Estimates for ideal, clean interfaces

Task: estimate the ML-estimated r2SCAN+rVV10 result for Pmn2$_1$ AgCu$_2$PS$_4$ (010) on Pnma strontium metavanadate (100).
Answer: work per unit area to separate the interface into two free surfaces 0.3 J/m²

Q: What does ML-estimated r2SCAN+rVV10 give for Pnma calcium titanate (001) on Cmce BaSiN$_2$ (010)?
A: The work per unit area to separate the interface into two free surfaces is 0.6 J/m².

Q: What does ML-estimated r2SCAN+rVV10 give for Pm-3m TmMg (100) on Fm-3m silver (111)?
A: The work per unit area to separate the interface into two free surfaces is 2.4 J/m².

Task: estimate the ML-estimated r2SCAN+rVV10 result for P6$_3$/mmc trititanium aluminide (20-21) on Pm-3m barium zirconate (110) (remark: this method failed a lab check: work of separation).
Answer: work per unit area to separate the interface into two free surfaces 2.1 J/m²

Task: estimate the ML-estimated r2SCAN+rVV10 result for P6$_3$/mmc cobalt (10-10) on Pm-3m Ca$_3$SnO (100) (remark: this method failed a lab check: work of separation).
Answer: work per unit area to separate the interface into two free surfaces 1.4 J/m²

Task: estimate the ML-estimated r2SCAN+rVV10 result for Cmcm Pd$_3$Te$_2$ (110) on Fm-3m thorium dioxide (111) (remark: this method failed a lab check: work of separation).
Answer: work per unit area to separate the interface into two free surfaces 0.7 J/m²

Task: estimate the ML-estimated r2SCAN+rVV10 result for P-421m BaS3(001) on F-43m Li2AgSb(100).
Answer: work per unit area to separate the interface into two free surfaces 1.4 J/m²

Q: What does ML-estimated r2SCAN+rVV10 give for Pm-3m LaPd$_3$ (100) on Pmn2$_1$ tungsten ditelluride (001)?
A: The work per unit area to separate the interface into two free surfaces is 1.4 J/m².